Surrogate-model predictions

BeO (space group P63mc), migration of interstitial As, wurtzite, charge +1; estimated r2SCAN; hopping barrier for long-range diffusion 1.3 eV
Mo (space group Im-3m), vacancy-mediated Ca diffusion, bcc, on Mo's site, paired with a vacancy of Mo; surrogate r2SCAN; migration barrier 1.64 eV
SnO (space group P4/nmm), migration of interstitial Si, tetragonal, charge 0; surrogate r2SCAN; energy barrier for diffusion (excluding formation) 0.9 eV
rutile GeO2, Ca interstitial, q = +2; ML-estimated r2SCAN; hopping barrier for long-range diffusion 0.43 eV